Surrogate-model predictions

monoclinic HfO2, H in an interstitial position paired with Na in an interstitial position (H(i)–Na(i)) by surrogate HSE06 hybrid DFT → complex binding energy (positive if bound) for neutral pair from neutral constituents 3.38 eV
bixbyite In2O3 (No. 206), v(In)-mediated Re(In) diffusion, doubly negative by ML-predicted HSE06 hybrid DFT → migration barrier 2.94 eV
wurtzite GaN, Ag on the Ga site paired with P on the N site (AgGa–PN) by surrogate HSE06 hybrid DFT → complex binding energy (positive if bound) for Fermi energy at mid-gap 0.65 eV
m-ZrO2, Na on the Zr site paired with Nb on the Zr site (NaZr–NbZr) by surrogate HSE06 hybrid DFT → complex binding energy (positive if bound) for Na(Zr)′′′ + Nb(Zr)′ -> (Na(Zr)-Nb(Zr))′′′′ -0.49 eV
alpha-quartz GeO2 (No. 152), Sn on the Ge site paired with Zn on the Ge site (SnGe–ZnGe) by estimated HSE06 hybrid DFT → complex binding energy (positive if bound) for neutral pair from neutral constituents 0.34 eV
4H-SiC (P63mc), Al on C's site next to interstitial H by ML-HSE06 hybrid DFT → complex binding energy (positive if bound) for Fermi energy at the conduction band edge -0.32 eV
alpha-Al2O3 (No. 167), Zn on the Al site paired with Mn in an interstitial position (Zn(Al)–Mn(i)) by ML-predicted HSE06 hybrid DFT → complex binding energy (positive if bound) for Zn(Al)′ + Mn(i)^••• -> (Zn(Al)-Mn(i))^•• 1.88 eV
wurtzite AlN, B on the Al site paired with Br on the N site (BAl–BrN) by estimated HSE06 hybrid DFT (remark: shallow levels aren't counted) → acceptor ionization energy (0/-1) 5.46 eV
cubic Sc2O3 (No. 206), Ga on the O site paired with Mn on the Sc site (GaO–MnSc) by ML-estimated HSE06 hybrid DFT → complex binding energy (positive if bound) for Ga(O)^••••• + Mn(Sc)^• -> (Ga(O)-Mn(Sc))^•••••• -0.49 eV
HfZrO4 (Pc), Sb on Hf's site next to a vacancy of O, an ordered alloy by estimated HSE06 hybrid DFT (remark: shallow levels aren't counted) → (+3/+1) thermodynamic transition level above the valence band edge 3.03 eV
diamond-cubic Si (No. 227), diffusion of interstitial Be, net charge 0 by ML-predicted r2SCAN meta-GGA → migration barrier 0.6 eV
low quartz (SiO2), Li on the Si site paired with F in an interstitial position (Li(Si)–F(i)) by ML-HSE06 hybrid DFT → complex binding energy (positive if bound) for Li(Si)^× + F(i)^× -> (Li(Si)-F(i))^× 2.45 eV
Ga1 In1 O4 Zn1 (No. 10), La on the In site paired with Na on the In site (LaIn–NaIn), ordered alloy structure by estimated HSE06 hybrid DFT → complex binding energy (positive if bound) for Fermi energy at mid-gap 0.1 eV
diamond-cubic Ge (No. 227), diffusion of interstitial C, doubly negative by estimated r2SCAN meta-GGA → migration barrier 0.62 eV
beta-Si3N4, In on the Si site paired with Ti on the Si site (InSi–TiSi) by surrogate HSE06 hybrid DFT (remark: shallow levels aren't counted) → acceptor ionization energy (0/-1) 0.52 eV
beta-Ga2O3, Mo on the Ga site paired with F in an interstitial position (Mo(Ga)–F(i)) by estimated HSE06 hybrid DFT (remark: shallow levels aren't counted) → (+1/0) thermodynamic transition level above the valence band edge 2.43 eV
SnO (P4/nmm), Sb migration by the interstitial mechanism, tetragonal, charge +1 by estimated HSE06 hybrid DFT → migration barrier 0.74 eV
ordered zincblende InGaAs2 (No. 115), diffusion of interstitial Sc, triply positive by ML-estimated r2SCAN meta-GGA → migration barrier 1.22 eV
cassiterite (SnO2), C on the Sn site paired with Cl on the O site (CSn–ClO) by ML-predicted HSE06 hybrid DFT → complex binding energy (positive if bound) for C(Sn)^• + Cl(O)^•• -> (C(Sn)-Cl(O))^••• 1.27 eV
sphalerite ZnTe, Cd on the Zn site paired with Ni in an interstitial position (Cd(Zn)–Ni(i)) by estimated HSE06 hybrid DFT (remark: shallow levels aren't counted) → donor ionization energy (+1/0) 1.71 eV
zincblende ZnSe (No. 216), v(Zn)-mediated Nb(Zn) diffusion, doubly negative by ML-predicted r2SCAN meta-GGA → migration barrier 1.58 eV